Machine-learning estimates for materials that may not exist.

## Zn(NO3)2 (Pa-3)
ML-r2SCAN results
effective mass (holes): 4.7 m0

## LiScPaGaBr<sub>10</sub> (P2<sub>1</sub>)
ML-r²SCAN+rVV10 results
effective mass (holes): 2.39 m0